Pd on the Zn site (PdZn) in orthorhombic Zn$_{2}$SiS$_{2}$ (space group Imm2, #44) was studied in an ML model of the study of a defect (r2SCAN+rVV10, against HSE06's band edges) (remark: further charges may be stable), where its E$_{f}$(defect) at E$_{F}$ = (E$_{V}$ + E$_{C}$)/2 for the most favorable chemical potentials equals 1.39 eV. orthorhombic GaRhBr$_{4}$(100) (space group Pnna, #52) was studied in ML-r2SCAN, where its specific surface energy equals 0.09 J m-2. Within ML-r2SCAN, Ce4NiGe10Ru6W (space group I-4m2) is found to have a plasma frequency of 1.87 eV. the NiSi$_{2}$(110)/1L-InSe junction was studied in ML-r2SCAN+rVV10 with HSE06 band edges (remark: this method failed a lab check), where its φ$_{Bn}$ equals 0.52 eV. Within ML-r2SCAN, Na3ScTi2O7 (sodium scandium titanium oxide) (space group No. 62) is found to have an electron effective mass of 1.33 m_0. Within ML-RPBE, the (121) surface of GaRhO3 (space group Pnma) is found to have a hydrogen adsorption energy calculated with the RPBE functional of -1.08 eV. Within ML-HSE06, Ni on the Ag site (NiAg) in tetragonal Ag$_{2}$SrBaPo$_{2}$F$_{2}$ (space group P4mm, #99) (remark: further charges may be stable) is found to have a charge-state transition level (0/-) referenced to the VBM of 1.38 eV. Within ML-r2SCAN+rVV10 with HSE06 band edges, a CdS(10-10) [P6$_{3}$mc]/SrZrO$_{3}$(001) [Pnma] stack is found to have a VBO (CdS − SrZrO$_{3}$) of 1.30 eV.